{"formula": "LaOs2GeP", "sg": "I4mm", "xc": "ML-r²SCAN", "lowest unscreened intraband plasma energy over electric-field directions [eV]": 3.47}